Surrogate-model predictions

compound  method  remark  result
P-3m1 Sb2Te(0001) on Pnma PtSi(011)  ML-estimated r2SCAN+rVV10  -  separation work 0.81 J m⁻²
Ta2B(001) [I4/mcm]/ZrAl3(001) [I4/mmm] junction  ML-estimated r2SCAN+rVV10  -  separation work 4.27 J m⁻²
LaTaO4(100) [P21/c]/Sm2O2S(01-11) [P-3m1] junction  ML-estimated r2SCAN+rVV10  -  separation work 1.21 J m⁻²
YSe(100) [Fm-3m]/CuAu3(110) [Pm-3m] junction  ML-estimated r2SCAN+rVV10  -  separation work 2.11 J m⁻²
I4/mmm In(101) on Fm-3m Au(110)  ML-estimated r2SCAN+rVV10  -  separation work 2.13 J m⁻²
PbTe(100) [Fm-3m]/CuPN2(101) [I-42d] junction  ML-estimated r2SCAN+rVV10  -  separation work 1.55 J m⁻²
FeNi3(111) [Pm-3m]/TiSi2(010) [Cmcm] junction  ML-estimated r2SCAN+rVV10  -  separation work 4.37 J m⁻²
Im-3m Na(110) on Fm-3m ErAs(100)  ML-estimated r2SCAN+rVV10  -  separation work 0.72 J m⁻²
TaC(100) [Fm-3m]/BaMoO3(110) [Pm-3m] junction  ML-estimated r2SCAN+rVV10  -  separation work 1.17 J m⁻²
P4/mbm YB4(100) on Fddd RuAl2(001)  ML-estimated r2SCAN+rVV10  this method failed a lab check: work of separation  separation work 2.37 J m⁻²
NbSe2(0001) [P63/mmc]/MnIr(101) [P4/mmm] junction  ML-estimated r2SCAN+rVV10  -  separation work 1.71 J m⁻²
Nb3Si(110) [P42/n]/Ca2Al2O5(010) [Ima2] junction  ML-estimated r2SCAN+rVV10  this method failed a lab check: work of separation  separation work 2.36 J m⁻²
LiB3O5(100) [Pna21]/MnO2(100) [P42/mnm] junction  ML-estimated r2SCAN+rVV10  -  separation work 1.34 J m⁻²
Fm-3m HoAs(100) on F-43m InP(100)  ML-estimated r2SCAN+rVV10  this method failed a lab check: work of separation  separation work 1.25 J m⁻²
DyH2(111) [Fm-3m]/Zr(10-11) [P63/mmc] junction  ML-estimated r2SCAN+rVV10  -  separation work 2.14 J m⁻²
Nb2GaC(0001) [P63/mmc]/BaMg2Sb2(0001) [P-3m1] junction  ML-estimated r2SCAN+rVV10  this method failed a lab check: work of separation  separation work 2.23 J m⁻²
BaNbO3(111) [Pm-3m]/GaSe(0001) [P-6m2] junction  ML-estimated r2SCAN+rVV10  this method failed a lab check: work of separation  separation work 0.89 J m⁻²
Cr2AlC(0001) [P63/mmc]/RbSmS2(10-14) [R-3m] junction  ML-estimated r2SCAN+rVV10  this method failed a lab check: work of separation  separation work 1.89 J m⁻²
P42/mnm MoO2(100) on Fm-3m ThN(100)  ML-estimated r2SCAN+rVV10  -  separation work 2.57 J m⁻²
C(100) [Fd-3m]/Gd3NbO7(010) [Cmcm] junction  ML-estimated r2SCAN+rVV10  -  separation work 2.7 J m⁻²
Nb2B3(010) [Cmcm]/ScPt(110) [Pm-3m] junction  ML-estimated r2SCAN+rVV10  -  separation work 3.41 J m⁻²
ScF3(110) [Pm-3m]/ThNiSn(110) [F-43m] junction  ML-estimated r2SCAN+rVV10  -  separation work 1.05 J m⁻²
Pa(101) [I4/mmm]/AlN(11-20) [P63mc] junction  ML-estimated r2SCAN+rVV10  this method failed a lab check: work of separation  separation work 3.13 J m⁻²
P63/mmc NiSb(0001) on I41md NbAs(101)  ML-estimated r2SCAN+rVV10  -  separation work 2.75 J m⁻²
Nb(100) [Im-3m]/Hf2Si(001) [I4/mcm] junction  ML-estimated r2SCAN+rVV10  -  separation work 4.85 J m⁻²
LiPd(0001) [P-6m2]/Pb(110) [Fm-3m] junction  ML-estimated r2SCAN+rVV10  -  separation work 2.03 J m⁻²
Ge2ON2(110) [Cmc21]/WO3(001) [P4/nmm] junction  ML-estimated r2SCAN+rVV10  -  separation work 0.8 J m⁻²
Sc2Te3(001) [Fddd]/CaS(100) [Fm-3m] junction  ML-estimated r2SCAN+rVV10  -  separation work 0.43 J m⁻²
Sr(111)/BeAl2O4(101) (olivine type)  ML-estimated r2SCAN+rVV10  this method failed a lab check: a work of adhesion's change between two substrates  ideal work of separation (W_sep) 1.36 J m⁻²
NdGa2(10-11) [P6/mmm]/Lu(0001) [P63/mmc] junction  ML-estimated r2SCAN+rVV10  -  separation work 2.63 J m⁻²
Os(0001)/AlN(11−20) (wurtzite type)  ML-estimated r2SCAN+rVV10  this method failed its lab check  ideal work of separation (W_sep) 2.27 J m⁻²
Fm-3m HgPo(100) on Cmcm HfSi2(010)  ML-estimated r2SCAN+rVV10  -  separation work 2.3 J m⁻²